Output of a DFT surrogate for possibly hypothetical materials.

[ML-DFT-HSE06] SmNdO2Te (space group No. 156) (remark: 4f levels left out): estimated band gap = 1.72 eV
[ML-DFT-HSE06] Rh12Ni5Li7 (space group No. 5): estimated band gap = 0.00 eV
[ML-GW (G₀W₀@r²SCAN)] Be2Sr4Sb2S3 (space group No. 164): estimated band gap = 1.57 eV
[ML-DFT-HSE06] AlYN2 (space group No. 26): estimated band gap = 2.76 eV